Surrogate-model predictions

Formula & Functional & Work of separation [J/m²] \\
\hline
trigonal Ti$_{2}$O(01$\bar{1}$1)/monoclinic Nb$_{2}$Se(001) interface & ML-estimated r2SCAN+rVV10 & 1.97 \\
cubic YSe(100)/orthorhombic Hf$_{3}$AlN(001) interface & ML-estimated r2SCAN+rVV10 & 1.47 \\